According to ML-r2SCAN meta-GGA, Ca7Pd3 (P6_3mc) has a shear modulus of elasticity of 12.9 GPa.

At the ML-r2SCAN meta-GGA level, Ti8Si (Cmmm) shows a shear modulus of elasticity of 50 GPa.